Values estimated by a neural network for real and hypothetical materials

* Ag2 O3 Zn2 (I4_1/amd): ML-r2SCAN average electron effective mass 0.37 m₀